ML-r2SCAN+rVV10 predicts that C18H22MgO14 [P-1] has a hole mass of 9 m_0.
ML-r2SCAN+rVV10 gives CsK₃Nb₂Te₄I₈ [#2] a hole mass of 2.3 m_0.
ML-r²SCAN predicts that Cd₂BiNbO₆ [#225] has a hole mass of 0.9 m_0.
ML-r2SCAN+rVV10 predicts that ZnC₂O₆·6H₂O [#2] has a hole mass of 15 m_0.
ML-HSE06 with spin-orbit coupling where it matters, averaged at 300 K predicts that ZnP2 [P21/c] has an average effective mass of holes with the HSE06 hybrid functional of 0.4 m_0.
ML-r2SCAN+U predicts that orthorhombic HoCoO₃ has a hole mass of 6 m_0.
ML-r2SCAN+U predicts that Ti₁₁O₁₄ [#2] has a hole mass of 6 m_0.
ML-r²SCAN predicts that RbVIn2O6 [C2] has a hole mass of 4 m_0.
ML-r2SCAN+rVV10 predicts that SnSi₂Se₆ [#15] has a hole mass of 1.2 m_0.
ML-r2SCAN+rVV10 predicts that MgFe3GeTe2S2 [Pm] has a hole mass of 1.5 m_0.
ML-r²SCAN gives Ra₂TcF₈ [#12] a hole mass of 34 m_0.
ML-r²SCAN gives DyCoO₃ [#167] a hole mass of 4 m_0.
ML-r²SCAN gives Li₂AsPS₂O₁₂ [#143] a hole mass of 9 m_0.
ML-r2SCAN+rVV10 predicts that Fe₁₈H₁₀F₁₂I₂As₂ [#2] has a hole mass of 11 m_0.
ML-r²SCAN predicts that CaSiTeO₆ [#188] has a hole mass of 5 m_0.
ML-r²SCAN predicts that Zn2Ta2O7 [R3c] has a hole mass of 2.4 m_0.